* Tl2Mg(CO3)2 [R-3m]: ML-HSE06 hybrid DFT electronic permittivity 3.52